Learned estimates of DFT results (not calculations):

When Ti11Mn8Nb7Ga (Fm-3m, no. 225) is calculated with ML-r2SCAN, the Debye temperature is 391 K.

When Ba3Ta4MoO15 (P4/mbm) is calculated with ML-r²SCAN+U, the Debye temperature is 520 K.

When GdScS2 (Fm-3m, no. 225) is calculated with ML-r2SCAN, the Debye temperature is 375 K.

We ran ML-r2SCAN on ScPtSe (F-43m, no. 216) and found that its Debye temperature is 207 K.

We ran ML-r²SCAN+rVV10 on CuBeTe2 (Pmn21, no. 31) and found that its Debye temperature is 208 K.

We ran ML-r²SCAN+rVV10 on Zn2MgSe3 (Cc, no. 9) and found that its Debye temperature is 265 K.

When Co2PtSi (P4/mmm) is calculated with ML-r2SCAN, the Debye temperature is 415 K.

When PbSi(SeO3)2 (P21/c, no. 14) is calculated with ML-r2SCAN, the Debye temperature is 319 K.

When Sn2S5 (I4/m, no. 87) is calculated with ML-r²SCAN+rVV10, the Debye temperature is 223 K.

When Mg4NiCu (P4/mmm) is calculated with ML-r2SCAN, the Debye temperature is 407 K.

We ran ML-r2SCAN on Zr14Ti3Al9Ir3 (I4/mmm, no. 139) and found that its Debye temperature is 367 K.

We ran ML-r²SCAN+rVV10 on Hg2OS (P-4m2) and found that its Debye temperature is 140 K.